These calculated values have been blurred a little, so none is exact.

For carbon occupying the arsenic site at the boundary between the AlAs layer and the underlying GaAs(001) (1.56×10¹⁴ per cm²), the approximate r²SCAN segregation energy (from the interior of AlAs) is about -0.16 eV.
For F as an interstitial at the interface of In0.5Al0.5As on In0.5Ga0.5As(001) (1.44×10¹⁴ per cm²), the approximate r²SCAN segregation energy (from the interior of In0.5Al0.5As) is 0.02 eV.
Approximate HSE segregation energy (from the interior of Al0.25Ga0.75N) for Sc substituting for Al or Ga at the Al0.25Ga0.75N/GaN(0001) interface (2.85×10¹⁴ per cm²): 0.06 eV.
For a system consisting of Se substituting for Ge or Si at the Si0.75Ge0.25/Si(110) heterointerface (0.6×10¹⁴ per cm²) (remark: the alloy is an ordered stand-in), the approximate r²SCAN segregation energy (from the interior of Si) is about 0.0 eV.
When an interstitial fluorine atom at the interface of In0.25Ga0.75N grown on (0001)-oriented GaN (2.85×10¹⁴ per cm²) is treated with approximate r²SCAN, the segregation energy (from the interior of GaN) is about -0.65 eV.
When Zn substituting for Ga or In at the In0.25Ga0.75As/GaAs(001) interface (0.78×10¹⁴ per cm²) is treated with approximate r²SCAN, the segregation energy (from the interior of In0.25Ga0.75As) is 0.02 eV.
Approximate HSE | Be substituting for Ga or In at the In0.5Ga0.5As/InP(001) interface (1.43×10¹⁴ per cm²) | segregation energy (from the interior of In0.5Ga0.5As) | 0.00 eV
For reference, the approximate r²SCAN segregation energy (from the interior of GaN) for selenium occupying the nitrogen site at the boundary between the Al0.25Ga0.75N layer and the underlying GaN(0001) (2.85×10¹⁴ per cm²) is -0.03 eV.
We report the approximate r²SCAN segregation energy (from the interior of Si) for Se substituting for Ge or Si at the Si0.75Ge0.25/Si(001) heterointerface (0.84×10¹⁴ per cm²) (remark: the alloy is an ordered stand-in) as -0.13 eV.
